Estimates, from a fitted model

# ML-estimated Debye θ [kelvins]; ML-estimated modulus of compression [GPa]; ML-estimated Young modulus [GPa]; ML-estimated thermal conductivity κ [W/m·K]; ML-estimated average atomic volume [Å³ per atom]
FeNdSb3P: 280, 79, 113, 1.44, 22.3
Ru5Al2Y: 353, 190, 208, 13.1, 15.34
PtCuY2Co2O8: 397, 150, 150, 2.62, 11.75
WPb2CrO6: 310, 130, 155, 1.73, 12.63
LaNa3P2: 341, 41, 67, 1.96, 23.6
K3Fe3Sb7: 192, 29, 39.7, 2.38, 28.8
AuTlY4: 200, 62, 75, 3.16, 27.1
SrCoGe3: 310, 76, 108, 18.9, 19.00
ReGe2: 423, 180, 280, 16.8, 15.14
IrPTe: 361, 170, 265, 15.3, 18.29
CeGe12Fe4: 376, 110, 171, 2.79, 16.12
NdB3Ir8: 288, 290, 257, 11.7, 13.62
Pd3Te2: 213, 110, 83, 20.8, 19.78
TlCdSbPd2: 168, 76, 68, 21.0, 20.3
PdMo5: 377, 260, 256, 24.3, 15.41
CaSbAs: 255, 40, 62, 5.8, 25.7
Zr2Ni0.24Fe0.76: 249, 100, 77, 8.0, 18.92
Pt3Ba: 196, 120, 122, 18.9, 20.1
LaAl0.07Ni4.93: 364, 130, 162, 33.2, 14.38
Cu5Sb3: 273, 90, 95, 40.9, 17.12
BaDy2Ni2: 163, 38, 41.0, 5.4, 26.8
HgCd3Se4: 170, 51, 42.9, 1.62, 28.3
Er3.88PtMg1.12: 196, 66, 78, 1.64, 25.6
Mg2MnO6H6: 544, 55, 87, 3.47, 8.15
Ca8Ga7.88Ge38.12: 299, 58, 83, 9.2, 21.4
TaTiMnAl3V: 437, 140, 218, 16.3, 15.16
CdI: 123, 20, 23.1, 0.74, 33.8
LuPd2Bi: 174, 110, 76, 13.5, 19.45
Ce6CoSi15Ir16: 310, 180, 218, 3.40, 16.41
InZrYC (space group P63/mmc): 365, 110, 158, 20.6, 19.37
KRu4O3.2Ti4.8: 388, 170, 206, 8.1, 13.59
Mo3InK3P8: 255, 35, 55, 3.26, 23.6